Machine-learning estimates, not calculations

We ran ML-estimated r2SCAN+rVV10 on cubic LaSb (100)/half-Heusler NdPdBi (110) (remark: this method failed a lab check: work of separation) and found that its W_sep is 1.3 J m-2.
When tetragonal LaOF (001)/cubic ScAuSn (100) is calculated with ML-estimated r2SCAN+rVV10, the W_sep is 1.3 J m-2.
We ran ML-estimated r2SCAN+rVV10 on orthorhombic Y₃Ge₅ (011)/tetragonal MnGa (001) and found that its W_sep is 2.6 J m-2.
We ran ML-estimated r2SCAN+rVV10 on L21 Co₂MnAl (100)/cubic FeCo (110) and found that its W_sep is 4.9 J m-2.
We ran ML-estimated r2SCAN+rVV10 on the CuPd (110)–ZnTiO₃ (0001) (ilmenite structure) interface (remark: this method failed a lab check: a work of adhesion's change between two substrates) and found that its W_sep is 1.2 J m-2.
When Fm-3m InTe(100) on Fm-3m PbF2(110) is calculated with ML-estimated r2SCAN+rVV10 (remark: this method failed a lab check: work of separation), the W_sep is 0.3 J m-2.
When P63/mmc Ru(10-10) on F-43m InP(110) is calculated with ML-estimated r2SCAN+rVV10 (remark: this method failed a lab check: work of separation), the W_sep is 2.9 J m-2.
When L12 ScRh₃ (111)/hexagonal Hf (10-11) is calculated with ML-estimated r2SCAN+rVV10, the W_sep is 4.8 J m-2.
We ran ML-estimated r2SCAN+rVV10 on Pnma Nb2C(100) on P63/mmc Ru(10-11) and found that its W_sep is 4.4 J m-2.
When Fm-3m LiCl(100) on C2/c GdNbO4(110) is calculated with ML-estimated r2SCAN+rVV10, the W_sep is 0.7 J m-2.
We ran ML-estimated r2SCAN+rVV10 on orthorhombic Ca₂SiO₄ (100)/cubic AgBr (110) and found that its W_sep is 0.7 J m-2.
We ran ML-estimated r2SCAN+rVV10 on P6/mmm SrPd5(10-10) on I-42d MgSiAs2(110) (remark: this method failed a lab check: work of separation) and found that its W_sep is 2.9 J m-2.
We ran ML-estimated r2SCAN+rVV10 on tetragonal CuAl₂ (211)/rhombohedral CdCl₂ (0001) (remark: this method failed a lab check: work of separation) and found that its W_sep is 0.3 J m-2.
We ran ML-estimated r2SCAN+rVV10 on P63/mmc MgMoN2(10-12) on F-43m CdS(100) and found that its W_sep is 1.3 J m-2.
When rhombohedral Pt₃Te₄ (0001)/trigonal Nd₂O₂S (0001) is calculated with ML-estimated r2SCAN+rVV10 (remark: this method failed a lab check: work of separation), the W_sep is 0.6 J m-2.
We ran ML-estimated r2SCAN+rVV10 on the Nb (110)–VSi₂ (0001) (C40 structure) interface (remark: this method has passed no lab check, and failed one on pairs that react) and found that its W_sep is 4.6 J m-2.
We ran ML-estimated r2SCAN+rVV10 on orthorhombic V₃B₄ (001)/CrB-type TaB (001) and found that its W_sep is 5.5 J m-2.
When rhombohedral SrSn₂As₂ (0001)/tetragonal NbPd₃ (101) is calculated with ML-estimated r2SCAN+rVV10, the W_sep is 2.4 J m-2.
We ran ML-estimated r2SCAN+rVV10 on the Rh (111)–Na₂O (110) (antifluorite structure) interface (remark: this method failed a lab check: a work of adhesion's change between two substrates) and found that its W_sep is 1.4 J m-2.
We ran ML-estimated r2SCAN+rVV10 on Pm-3n V3Ge(100) on Im-3m V(110) and found that its W_sep is 4.8 J m-2.
We ran ML-estimated r2SCAN+rVV10 on the Rh (111)–Ga₂O₃ (11−20) (corundum structure) interface (remark: this method failed a lab check: a work of adhesion's change between two substrates) and found that its W_sep is 1.7 J m-2.
When P-6m2 TaN(10-10) on P4/mmm TiAl(101) is calculated with ML-estimated r2SCAN+rVV10, the W_sep is 3.1 J m-2.
We ran ML-estimated r2SCAN+rVV10 on Fm-3m Ag(100) on Im-3m Na(110) and found that its W_sep is 1.2 J m-2.
When MoSi2-type TaNi₂ (001)/tetragonal CoSn₂ (110) is calculated with ML-estimated r2SCAN+rVV10, the W_sep is 3.1 J m-2.